Machine-learning estimates, not calculations

estimated DFT-HSE06 run on monoclinic HfO2 (space group P21/c), Ca on Hf's site next to Li on Hf's site (remark: shallow levels aren't counted) finished: E(3-/5-) - E_VBM = 2.53 eV
ML-predicted DFT-HSE06 run on monoclinic zirconium dioxide (space group No. 14), W_Zr–C_O pair (remark: shallow levels aren't counted) finished: E(0/1-) - E_VBM = 4 eV
ML-DFT-HSE06 run on alpha-quartz silica, K_i–F_O pair finished: complex binding energy (neutral pair from neutral constituents, isolated defects minus complex) = 4.34 eV
estimated DFT-HSE06 run on sapphire (aluminum oxide), Li_Al–C_O pair finished: complex binding energy (C_O^6+ + Li_Al^1- → (C_O–Li_Al)^5+, isolated defects minus complex) = 4.95 eV
surrogate DFT-HSE06 run on 3C-silicon carbide (space group No. 216), W interstitial migration, q=+6 finished: migration barrier = 3.83 eV
ML-DFT-HSE06 run on wurtzite gallium nitride, Na_i–V_N pair (remark: shallow levels aren't counted) finished: E(1+/0) - E_VBM = 2.51 eV